ML-r2SCAN with HSE06 band edges predicts that Li on the Al site in LiCuAl2S4 [P2_1] (under the most favorable growth conditions for the defect) (remark: further charges may be stable) has a formation energy (EF = Eg/2) of 0.38 eV.

ML-r2SCAN with HSE06 band edges gives the Bi vacancy in Ra2LaBiSe3O2 [C2/m] (under the most favorable growth conditions for the defect) (remark: further charges may be stable) a formation energy (EF = Eg/2) of 1.18 eV.